Surrogate-model predictions

With ML-estimated HSE06, we obtain for the Cu_Ge-Na_i complex in quartz-type GeO2 (remark: shallow levels aren't counted) a +1/0 ionization level above the VBM of 0.73 eV.

Calculations on Ga substituting for O adjacent to a single Co interstitial in A-type La2O3 with estimated HSE06 (remark: shallow levels aren't counted) yield a depth of the +2/+1 level below the CBM of 2.48 eV.

Calculations on the Na-on-Al substitution in the first coordination shell of an extra Cl atom between lattice sites in alpha-Al2O3 with ML-estimated HSE06 yield a binding energy (attraction positive) for Na_Al(-1) + Cl_i(+1) → Na_Al–Cl_i(0) of 1.79 eV.

With ML-HSE06, we obtain for the 1NN complex of one Ni atom in an interstitial position with a vacant Hf site in polar orthorhombic HfO2 (remark: shallow levels aren't counted) a (-2/-3) level measured from the valence band maximum of 3.49 eV.